Machine-learning estimates, not calculations

| Crystal | Theory | Remark | Work of separation [J/m²] |
|---|---|---|---|
| cubic LaN (100)/kesterite-type Cu2ZnSnS4 (001) interface | ML-estimated r2SCAN+rVV10 | - | 1.6 |
| rhombohedral oxyfluoride-structured YOF (0001)–In (101) interface | ML-estimated r2SCAN+rVV10 | this method failed a lab check: a work of adhesion's change between two substrates | 0.3 |
| AlB2-type YbSi2 (10-11)/layered perovskite Ca3Ti2O7 (110) interface | ML-estimated r2SCAN+rVV10 | this method failed a lab check: work of separation | 1.1 |
| β-Mn-type Mo3Al2C (100)/tetragonal Ag2BaGeS4 (001) interface | ML-estimated r2SCAN+rVV10 | this method failed a lab check: work of separation | 2.2 |
| Cmcm ScGe2(021) on Cmmm Nb5B6(010) | ML-estimated r2SCAN+rVV10 | - | 3.9 |
| tetragonal MoSi2 (001)/cubic RuGe (100) interface | ML-estimated r2SCAN+rVV10 | this method failed a lab check: work of separation | 3.7 |
| P6222 NbSi2(0001) on P6/mmm MgB2(10-10) | ML-estimated r2SCAN+rVV10 | - | 3.7 |
| CuAu-I-type MnPt (001)/monoclinic BiSe2 (100) interface | ML-estimated r2SCAN+rVV10 | this method failed a lab check: work of separation | 2.3 |
| I4/mcm Ni2B(101) on P-3m1 SrZn2As2(10-11) | ML-estimated r2SCAN+rVV10 | this method failed a lab check: work of separation | 2.1 |
| orthorhombic GeS (100)/orthorhombic KCuO2 (010) interface | ML-estimated r2SCAN+rVV10 | - | 0.2 |
| orthorhombic Ni2Si (100)/orthorhombic Fe3Al2Si4 (001) interface | ML-estimated r2SCAN+rVV10 | - | 4.3 |
| rhombohedral Ni3S2 (10-11)/tetragonal CuAl2 (110) interface | ML-estimated r2SCAN+rVV10 | - | 1.8 |
| cubic K2PdCl6 (100)/tetragonal HgCdTe2 (001) [zincblende (100)] interface | ML-estimated r2SCAN+rVV10 | - | 0.2 |
| P4/nmm SrHCl(001) on R-3m NaRhO2(10-14) | ML-estimated r2SCAN+rVV10 | - | 0.3 |
| orthorhombic Pd3Te2 (010)/orthorhombic V6Si5 (011) interface | ML-estimated r2SCAN+rVV10 | - | 3 |
| R-3m PtCoO2(0001) on F-43m GaAs(100) | ML-estimated r2SCAN+rVV10 | this method failed a lab check: work of separation | 4.1 |